Ca4NiAs4 [P42/nmc] was studied in ML-r2SCAN+rVV10, where its E_form equals -1.09 eV per atom.
Within ML-DFT-r2SCAN, TiGa on amorphous Al2O3 (remark: a learned potential made the glass; this method failed a lab check) is found to have a metal gate effective work function of 4.02 eV.
The (111) surface of LiRaLaTeO6 [F-43m] (from the bulk band edges) was studied in ML-DFT-r2SCAN, where its ionization potential equals 4.90 eV.
Within ML-DFT-r2SCAN, the (10-10) surface of TmZnGa [P63mc] is found to have a NH3 adsorption energy using the regularized-restored SCAN (r²SCAN) functional of -1.29 eV.
Within ML-r2SCAN+rVV10, cubic Sr3SnO(100) deposited on hexagonal yttrium disilicide (10-10) (remark: this method failed a lab check) is found to have a work per unit area to separate the interface into two free surfaces of 1.60 J m-2.
Within ML-r2SCAN+rVV10 with HSE06 band edges, cadmium(0001) on top of lanthanum scandate (100) (orthorhombic perovskite structure) is found to have an n-SBH of 2.28 eV.
Within ML-DFT-r2SCAN, the a-SiO2/a-HfO2 heterostructure with a ternary oxide interlayer of 75 cation% Lu and 25 cation% Ta (remark: a learned potential made the glass; this method failed a lab check; the HfO2 is largely crystalline) is found to have a Vt shift of -0.140 V.
cubic HfRu(111) on top of tetragonal AlInP2(100) [zincblende (110)] was studied in ML-r2SCAN+rVV10 with HSE06 band edges (remark: this method failed a lab check), where its n-SBH equals 1.02 eV.
Within ML-DFT-r2SCAN, TmZr3V2Cu6O19 [P-1] is found to have a mh* of 9.3 m0.
Within ML-HSE06 + SOC, the InGaP (37.5% In)/InAlP (56.25% In) heterojunction grown on InP(001) (remark: this method failed a lab check) is found to have a valence band offset (In0.375Ga0.625P relative to In0.5625Al0.4375P) of 0.33 eV.
Within ML-r2SCAN+U and HSE06, Rb3Ni2F7 [I4/mmm] is found to have an ε_inf of 2.25.
YbTaH7 [P21/m] was studied in ML-DFT-r2SCAN, where its modulus of rigidity (G) equals 35.8 GPa.
Within ML-DFT-r2SCAN, the Au impurity in Cu at T = 500 K is found to have a grain boundary segregation free energy of -0.33 eV.
Within ML-DFT-HSE06, Cs4Ag9GeF22 [R-3] is found to have an estimated band gap Eg of 0.00 eV.
Within ML-DFT-PBEsol, the (10-12) surface of Co3Ta2Ru3O [P63/mcm] is found to have a work function φ of 4.61 eV.
Within ML-r2SCAN+rVV10, single-layer bismuth oxychloride/yttrium(0001) is found to have an unrelaxed interfacial cleavage energy of 4.95 J m-2.
Pb3Cu2Mg2P4 [P-3m1] was studied in ML-DFT-HSE06, where its estimated band gap Eg equals 0.00 eV.
Eu2H2AuI2F [P43] was studied in ML-DFT-r2SCAN, where its electron effective mass equals 0.52 m0.
Within an ML model of the study of adsorption in HSE06 (starting from r2SCAN's structures), the (102) surface of Pd3CuZn4 [P4/mmm] is found to have a H adsorption energy (HSE06) of -0.27 eV.
amorphous MgO/P2O5-doped SnO2 (13.8 mol% MgO and 6.4 mol% P2O5) was studied in ML-r2SCAN+rVV10 (remark: a learned potential made the glass), where its formation energy E_f equals -1.95 eV per atom.
The (011) surface of Al4InSr [Pnma] was studied in ML-DFT-r2SCAN, where its work function φ equals 3.39 eV.
Within ML-r2SCAN+rVV10, amorphous La73Sn21In6 oxide (remark: a learned potential made the glass) is found to have a volumetric mass density of 6.30 g cm⁻³.
Sc4Ca2AuZn [R-3m] was studied in ML-DFT-r2SCAN, where its compression modulus equals 48.8 GPa.
Within ML-DFT-r2SCAN, LaTbZn3Ge2Pt2 [C222] is found to have a ħω_p of 3.80 eV.
amorphous Al90W10 oxynitride with 41% N was studied in ML-r2SCAN+rVV10 (remark: a learned potential made the glass), where its volumetric mass density equals 3.93 g cm⁻³.
cubic tantalum(110) on top of orthorhombic magnesium heptaboride (001) was studied in ML-r2SCAN+rVV10 with HSE06 band edges (remark: this method failed a lab check), where its n-SBH equals 0.66 eV.
amorphous Hf0.62Y0.38OxNy (N/(N+O) = 0.57) was studied in ML-DFT-r2SCAN (remark: a learned potential made the glass), where its dielectric constant κ (static) equals 23.2.
Within ML-r2SCAN with HSE06's shift, amorphous Hf65Mg35 oxynitride with 13% N (remark: a learned potential made the glass; this method failed a lab check) is found to have an estimated Tauc band gap of 4.35 eV.
Within ML-DFT-r2SCAN, the (20-21) surface of BaZn2P2 [P-3m1] is found to have an E_surf of 0.51 J m-2.
Li2WN2 [P63/mmc] was studied in ML-r2SCANh, where its E_form equals -0.81 eV per atom.
Within ML-r2SCAN+rVV10, the (001) surface of Rb2AgVSe4 [Fddd] is found to have an ionization potential of 4.48 eV.
Within ML-r2SCAN+rVV10, amorphous Ge12Sb6Si19Te63 (remark: a learned potential made the glass) is found to have a formation energy E_f of 0.03 eV per atom.